Surrogate-model predictions

At the ML-estimated r2SCAN+rVV10 level, ZnSe (111)A on a Ba2PCl (0001) substrate shows an interfacial work of separation of 0.61 J m⁻².
According to ML-estimated r2SCAN+rVV10, Ru (0001) on a Pd7Se2 (10-1) substrate has an interfacial work of separation of 3.5 J m⁻².